Formula; Method; Remark; Effective work function (EWF) [eV]
interface between crystalline WAlC2 and a-SiO2; ML-r2SCAN; "a learned potential made the glass; this method failed a lab check"; 4.13
WSe on amorphous ZrO2; ML-r2SCAN; "a learned potential made the glass; this method failed a lab check"; 4.27
interface between Y3Pt and a-SiO2; ML-r2SCAN; "a learned potential made the glass; this method failed a lab check"; 3.18
interface between LaPd and a-HfO2; ML-r2SCAN; "a learned potential made the glass; this method failed a lab check"; 3.36
crystalline MoWC2 on amorphous HfO2 with 4.5 O/nm² between them; ML-r2SCAN; "a learned potential made the glass; this method failed a lab check"; 4.55
interface between Ni3La and a-SiO2; ML-r2SCAN; "a learned potential made the glass; this method failed a lab check"; 3.30
interface between crystalline TaZrN2 and a-HfO2; ML-r2SCAN; "a learned potential made the glass; this method failed a lab check"; 4.29
interface between CoMo and a-HfO2, with 7 O/nm² at the interface; ML-r2SCAN; "a learned potential made the glass; this method failed a lab check"; 4.80